Machine-learning estimates, not calculations

surrogate r²SCAN+rVV10 predicts that ScAl<sub>3</sub> (100) [Pm-3m] grown on GaO<sub>2</sub>H (100) [Pnma] (remark: this method failed a lab check: work of separation) has an interfacial work of separation of 1.59 J m-2.
surrogate r²SCAN+rVV10 gives Pb (110) [Fm-3m] grown on InTe (100) [Fm-3m] an interfacial work of separation of 0.68 J m-2.
surrogate r²SCAN+rVV10 predicts that Pd<sub>16</sub>S<sub>7</sub> (110) [I-43m] grown on AgGaTe<sub>2</sub> (110) [I-42d] (remark: this method failed a lab check: work of separation) has an interfacial work of separation of 1.63 J m-2.
surrogate r²SCAN+rVV10 predicts that Pd<sub>20</sub>Te<sub>7</sub> (01-12) [R-3] grown on CoB (210) [Pnma] has an interfacial work of separation of 2.63 J m-2.